Neural-network predictions

Calculations on a film of Zr2Si on ZnTe(001) with ML-r²SCAN yield an interface energy per unit area of 0.45 J/m^2.

Calculations on the point defect V(Se)^{0} in Bi2Mn2Se5 [P-3m1, no. 164] (at the Se-rich extreme) with ML-r²SCAN+rVV10 yield a defect formation energy of 1.95 eV.

With ML-r²SCAN+rVV10, we obtain for Hf2Si4Pt3Se12S6 [Fmm2, no. 42] an estimated VBM–CBM gap of 0.94 eV.

With ML-r²SCAN+rVV10, we obtain for a CoAl(110) coating on Ga2O3(010) (β-gallia type) (remark: this method failed a lab check) an interfacial work of separation of 2.30 J/m^2.

With an ML model of a dielectric-dependent hybrid + SOC, we obtain for the PbTiO3–CaHfxTi1−xO3 (x = 0.5) heterointerface (substrate: LaAl0.5Ga0.5O3(001)) (remark: this method failed a lab check) a VBO (first layer − the second layer) of 1.52 eV.

Calculations on GeB2O4 (100) [C2/c, no. 15] (from the bulk band edges) with ML-r²SCAN+U yield an ionization potential of 6.04 eV.

With ML-r²SCAN with HSE06 band edges, we obtain for a film of ZrPd3 on GaSb(100) (remark: this method failed a lab check) a Schottky barrier height for electrons of 0.41 eV.

Calculations on In3BeAl3 [R-3, no. 148] with ML-r²SCAN yield a K0 of 60 GPa.

Calculations on the CdxMg1−xSe (x = 0.375)–Hg0.1875Cd0.8125S0.875Se0.125 heterointerface (substrate: GaAs(001)) with ML-HSE06 + SOC (remark: this method failed a lab check) yield a VBO (first layer − the second layer) of -0.02 eV.

With an ML model of the study of adsorption in HSE06 (starting from r²SCAN's structures), we obtain for the (01-15) surface of Hf6InN [R-3] an E_ads(O) from HSE06 of -3.63 eV.

With ML-r²SCAN+rVV10, we obtain for K3AgTe2 [P21/c, no. 14] an estimated VBM–CBM gap of 2.24 eV.

With ML-r²SCAN, we obtain for LaThMg6Be4 (11-24) [P6/mmm, no. 191] a WF of 3.42 eV.

With ML-r²SCAN+rVV10, we obtain for SrNd2Te4 [P2/m, no. 10] (temperature: 300 K) a phonon thermal conductivity of the isotopically pure crystal of 3.10 W m⁻¹ K⁻¹.

Calculations on Be vacancy in Li3GdBeS4 [P63mc] (in the growth that favours it most) with ML-r²SCAN with HSE06 band edges (remark: further charges may be stable) yield a defect formation energy with EF halfway between the VBM and CBM of 0.86 eV.

With ML-r²SCAN, we obtain for Ca2Pt3ZnGe4 [P-4m2, no. 115] a modulus of rigidity of 27.6 GPa.

With ML-RPBE, we obtain for the (0001) surface of ScTiSnN [P-3m1] a ΔE_OH* (RPBE) of -2.50 eV.